Within ML-r2SCAN, Y4Nb5Cu4Ge22 (Cmmm) is found to have a second-order elastic constant C13 of 69 GPa.

Within ML-r2SCAN, SrAg2O2 (I41/amd, #141) is found to have a second-order elastic constant C13 of 59 GPa.

Th2CdP2O2 (P-4m2) was studied in ML-r2SCAN, where its second-order elastic constant C13 equals 71 GPa.

Within ML-r2SCAN, Y2Zn3Sn3 (Pmmm, #47) is found to have a second-order elastic constant C13 of 47 GPa.

Within ML-r2SCAN, Tb2FeN4 (Ibam, #72) is found to have a second-order elastic constant C13 of 99 GPa.

Sc4Sb3Te (Cmmm, #65) was studied in ML-r²SCAN+rVV10, where its second-order elastic constant C13 equals 51 GPa.

CuSc6Si3S2 (C2/m, #12) was studied in ML-r2SCAN, where its second-order elastic constant C13 equals 56 GPa.

Within ML-r2SCAN, V3Mn2Al3 (Immm, #71) is found to have a second-order elastic constant C13 of 69 GPa.

Within ML-r2SCAN, SrPdGe2 (Immm, #71) is found to have a second-order elastic constant C13 of 53 GPa.

Within ML-r²SCAN+rVV10, Sc4Ni6SnTe4 (P63mc, #186) is found to have a second-order elastic constant C13 of 64 GPa.

Ca5Al8Ni12B5 (P6/mmm) was studied in ML-r2SCAN, where its second-order elastic constant C13 equals 69 GPa.

Ca2OS (Pmn21) was studied in ML-r²SCAN+rVV10, where its second-order elastic constant C13 equals 40 GPa.

C7F9ClN4O2 (P-1) was studied in ML-r²SCAN+rVV10, where its second-order elastic constant C13 equals 10 GPa.

Fr3Mn3CoRuO14 (Fmmm, #69) was studied in ML-r²SCAN+U, where its second-order elastic constant C13 equals 22 GPa.

Within ML-r2SCAN, YMg2Mo (P-1) is found to have a second-order elastic constant C13 of 32 GPa.

Within ML-r2SCAN, LaPdNbRu2 (I-4m2, #119) is found to have a second-order elastic constant C13 of 114 GPa.